Machine-learning estimates, not calculations

R-3m Bi(0001) deposited on Fm-3m Tl2PtCl6(111) by ML-estimated r²SCAN+rVV10 (remark: this method failed a lab check: work of separation) → work of separation W_sep 0.4 J m-2
Fd-3m Pd13Te3(111) deposited on Pn-3m SiC2N4(111) by ML-estimated r²SCAN+rVV10 (remark: this method failed a lab check: work of separation) → work of separation W_sep 1.3 J m-2
C2 Ni5Ge3(100) deposited on F-43m TmNiSb(110) by ML-estimated r²SCAN+rVV10 (remark: this method failed a lab check: work of separation) → work of separation W_sep 2.7 J m-2
P63/m Nb3S4(10-10) on Pa-3 MgSe2(100) by ML-estimated r²SCAN+rVV10 (remark: this method failed a lab check: work of separation) → work of separation W_sep 1.4 J m-2
I4/mcm Fe2B(001) deposited on P42/nmc HfO2(001) by ML-estimated r²SCAN+rVV10 (remark: this method failed a lab check: work of separation) → work of separation W_sep 1.9 J m-2
P63/mmc NbSe2(0001) on Fm-3m Ag(111) by ML-estimated r²SCAN+rVV10 → work of separation W_sep 1.2 J m-2
Pmn21 WTe2(001) deposited on Fd-3m LaNi2(100) by ML-estimated r²SCAN+rVV10 → work of separation W_sep 1.3 J m-2
Pm-3m SrTiO3(100) deposited on Fm-3m Li2O(111) by ML-estimated r²SCAN+rVV10 → work of separation W_sep 1.7 J m-2